Surrogate-model predictions

Crystal & Functional & Remark & W$_{sep}$ [J m⁻²] \\
\hline
film of LaRh$_{2}$(111) on Pt(100) & ML-predicted r2SCAN+rVV10 & - & 3.94 \\
TiAl(101) on ZrC(110) (rock salt structure) & ML-predicted r2SCAN+rVV10 & this method has passed no lab check, and failed one on pairs that react & 3.91 \\
CuAu(101) on MoO3(100) (molybdite structure) & ML-predicted r2SCAN+rVV10 & this method failed a lab check: a work of adhesion's change between two substrates & 0.71 \\
film of Rh$_{2}$P(110) on Sr$_{2}$B$_{2}$O$_{5}$(001) & ML-predicted r2SCAN+rVV10 & this method failed a lab check: work of separation & 1.06 \\
Pnnm PtGe2(110) on Pm-3m SrMg(100) & ML-predicted r2SCAN+rVV10 & - & 2.21 \\
film of Nb$_{3}$B$_{4}$(001) on RbHoSe$_{2}$(10$\bar{1}$1) & ML-predicted r2SCAN+rVV10 & this method failed a lab check: work of separation & 1.27 \\
film of HfSi(001) on Nb$_{2}$B$_{3}$(010) & ML-predicted r2SCAN+rVV10 & - & 3.7 \\
film of TaB$_{2}$(10$\bar{1}$1) on Ca$_{4}$Sb$_{2}$O(001) & ML-predicted r2SCAN+rVV10 & this method failed a lab check: work of separation & 1.12 \\